Properties predicted by machine learning for materials that may not exist.

Calculations on P-3m1 Sm2O2S(0001) on R-3 In6WO12(0001) with ML-r²SCAN+rVV10 with HSE06 band edges (remark: 4f levels left out) yield a hole barrier from Sm<sub>2</sub>O<sub>2</sub>S into In<sub>6</sub>WO<sub>12</sub> of 1.50 eV. Calculations on P2/c ScNbO4(110) on F-43m BAs(111)B with ML-r²SCAN+rVV10 with HSE06 band edges yield a hole barrier from ScNbO<sub>4</sub> into BAs of -4.35 eV. With ML-r²SCAN+rVV10 with HSE06 band edges, we obtain for cubic PbSe(110) covered by hexagonal MgTe(11-20) a hole barrier from MgTe into PbSe of -0.77 eV. With ML-r²SCAN+rVV10 with HSE06 band edges, we obtain for hexagonal BN(0001) covered by orthorhombic Ge<sub>2</sub>ON<sub>2</sub>(110) a hole barrier from Ge<sub>2</sub>ON<sub>2</sub> into BN of -0.90 eV. Calculations on P42/mnm MgF2(101) on Cmce BaSiN2(010), fit 2 with ML-r²SCAN+rVV10 with HSE06 band edges yield a hole barrier from MgF<sub>2</sub> into BaSiN<sub>2</sub> of -7.20 eV. With ML-r²SCAN+rVV10 with HSE06 band edges, we obtain for tetragonal ZnGeAs<sub>2</sub>(100) covered by orthorhombic Rh<sub>2</sub>O<sub>3</sub>(100), coincidence cell 2 a hole barrier from Rh<sub>2</sub>O<sub>3</sub> into ZnGeAs<sub>2</sub> of -0.89 eV. Calculations on hexagonal WSe<sub>2</sub>(0001) covered by cubic AlP(100) with ML-r²SCAN+rVV10 with HSE06 band edges yield a hole barrier from AlP into WSe<sub>2</sub> of -0.09 eV. Calculations on rhombohedral Ba<sub>3</sub>Nb<sub>2</sub>O<sub>8</sub>(0001) covered by orthorhombic LaScO<sub>3</sub>(001) with ML-r²SCAN+rVV10 with HSE06 band edges yield a hole barrier from LaScO<sub>3</sub> into Ba<sub>3</sub>Nb<sub>2</sub>O<sub>8</sub> of 1.32 eV. Calculations on tetragonal Pb<sub>2</sub>ZrTiO<sub>6</sub>(110) [perovskite (100)] covered by tetragonal MgTa<sub>2</sub>O<sub>6</sub>(100) with ML-r²SCAN+rVV10 with HSE06 band edges yield a hole barrier from MgTa<sub>2</sub>O<sub>6</sub> into Pb<sub>2</sub>ZrTiO<sub>6</sub> of -0.93 eV. With ML-r²SCAN+rVV10 with HSE06 band edges, we obtain for Pbcm PbO(100) on R-3m RbNdS2(10-14) (remark: 4f levels left out) a hole barrier from PbO into RbNdS<sub>2</sub> of -0.16 eV. Calculations on Fd-3m MgAl2O4(100) on P4mm BaTiO3(100) with ML-r²SCAN+rVV10 with HSE06 band edges yield a hole barrier from MgAl<sub>2</sub>O<sub>4</sub> into BaTiO<sub>3</sub> of -1.57 eV. Calculations on P41212 TeO2(110) on F-43m GaAs(111)B with ML-r²SCAN+rVV10 with HSE06 band edges yield a hole barrier from TeO<sub>2</sub> into GaAs of -2.21 eV. Calculations on cubic ZnGa<sub>2</sub>O<sub>4</sub>(110) covered by hexagonal BaAgP(10-10), coincidence cell 2 with ML-r²SCAN+rVV10 with HSE06 band edges yield a hole barrier from BaAgP into ZnGa<sub>2</sub>O<sub>4</sub> of 3.89 eV. Calculations on orthorhombic Sb<sub>2</sub>S<sub>3</sub>(100) covered by cubic Rb<sub>2</sub>Se(110) with ML-r²SCAN+rVV10 with HSE06 band edges yield a hole barrier from Rb<sub>2</sub>Se into Sb<sub>2</sub>S<sub>3</sub> of 0.21 eV. With ML-r²SCAN+rVV10 with HSE06 band edges, we obtain for C2/c CaAl4O7(100) on P-4m2 AlGaAs2(100) [zincblende (110)], fit 2 a hole barrier from CaAl<sub>4</sub>O<sub>7</sub> into AlGaAs<sub>2</sub> of -2.98 eV. Calculations on I4/mmm La2O2Te(101) on Pnma SrHfO3(101), fit 2 with ML-r²SCAN+rVV10 with HSE06 band edges yield a hole barrier from La<sub>2</sub>O<sub>2</sub>Te into SrHfO<sub>3</sub> of 2.65 eV. Calculations on rhombohedral KNdS<sub>2</sub>(10-14) covered by cubic Si(100) with ML-r²SCAN+rVV10 with HSE06 band edges (remark: 4f levels left out) yield a hole barrier from Si into KNdS<sub>2</sub> of 1.85 eV. With ML-r²SCAN+rVV10 with HSE06 band edges, we obtain for cubic Ba<sub>2</sub>MgWO<sub>6</sub>(100) covered by tetragonal HgI<sub>2</sub>(001) a hole barrier from HgI<sub>2</sub> into Ba<sub>2</sub>MgWO<sub>6</sub> of 0.56 eV. With ML-r²SCAN+rVV10 with HSE06 band edges, we obtain for tetragonal Ba<sub>3</sub>TiS<sub>5</sub>(001) covered by cubic BeTe(100) a hole barrier from BeTe into Ba<sub>3</sub>TiS<sub>5</sub> of 0.67 eV. Calculations on trigonal HfSe<sub>2</sub>(0001) covered by hexagonal BaAgSb(10-10) with ML-r²SCAN+rVV10 with HSE06 band edges yield a hole barrier from BaAgSb into HfSe<sub>2</sub> of 1.20 eV. Calculations on cubic Rb<sub>2</sub>TeCl<sub>6</sub>(111) covered by tetragonal HgCdTe<sub>2</sub>(001) [zincblende (100)] with ML-r²SCAN+rVV10 with HSE06 band edges yield a hole barrier from HgCdTe<sub>2</sub> into Rb<sub>2</sub>TeCl<sub>6</sub> of 1.95 eV. With ML-r²SCAN+rVV10 with HSE06 band edges, we obtain for trigonal SrZn<sub>2</sub>As<sub>2</sub>(10-11) covered by cubic RbGeI<sub>3</sub>(110) a hole barrier from RbGeI<sub>3</sub> into SrZn<sub>2</sub>As<sub>2</sub> of -0.65 eV. Calculations on P-3m1 BaMg2P2(10-11) on Cmc21 Si2N2O(110) with ML-r²SCAN+rVV10 with HSE06 band edges yield a hole barrier from BaMg<sub>2</sub>P<sub>2</sub> into Si<sub>2</sub>N<sub>2</sub>O of 2.03 eV. With ML-r²SCAN+rVV10 with HSE06 band edges, we obtain for I-42m Ag2ZnSnS4(001) on I4/mmm Sr2MgN2(001) a hole barrier from Ag<sub>2</sub>ZnSnS<sub>4</sub> into Sr<sub>2</sub>MgN<sub>2</sub> of -1.14 eV. Calculations on rhombohedral CuGaO<sub>2</sub>(01-12) covered by cubic ZnSe(110) with ML-r²SCAN+rVV10 with HSE06 band edges yield a hole barrier from ZnSe into CuGaO<sub>2</sub> of 0.01 eV. Calculations on Pmc21 AlGaN2(110) [wurtzite (10-10)] on Pnma CsPbBr3(010) with ML-r²SCAN+rVV10 with HSE06 band edges yield a hole barrier from AlGaN<sub>2</sub> into CsPbBr<sub>3</sub> of -1.52 eV. Calculations on Fd-3m C(100) on Pnma Ca3AsN(110) with ML-r²SCAN+rVV10 with HSE06 band edges yield a hole barrier from C into Ca<sub>3</sub>AsN of -1.47 eV. With ML-r²SCAN+rVV10 with HSE06 band edges, we obtain for cubic GeTe(110) covered by trigonal PtS<sub>2</sub>(0001) a hole barrier from PtS<sub>2</sub> into GeTe of -0.95 eV. Calculations on P-3m1 BaMg2P2(0001) on Fd-3m Ge(111) with ML-r²SCAN+rVV10 with HSE06 band edges yield a hole barrier from BaMg<sub>2</sub>P<sub>2</sub> into Ge of -1.12 eV. With ML-r²SCAN+rVV10 with HSE06 band edges, we obtain for TiO<sub>2</sub>(100) [P4<sub>2</sub>/mnm] covered by tetragonal SrS<sub>2</sub>(001) a hole barrier from SrS<sub>2</sub> into TiO<sub>2</sub> of 2.32 eV. Calculations on cubic BaZrO<sub>3</sub>(100) covered by tetragonal La<sub>2</sub>Pd<sub>2</sub>O<sub>5</sub>(110) with ML-r²SCAN+rVV10 with HSE06 band edges yield a hole barrier from La<sub>2</sub>Pd<sub>2</sub>O<sub>5</sub> into BaZrO<sub>3</sub> of 0.99 eV. With ML-r²SCAN+rVV10 with HSE06 band edges, we obtain for tetragonal CaHCl(001) covered by cubic GeTe(100) a hole barrier from GeTe into CaHCl of 2.99 eV.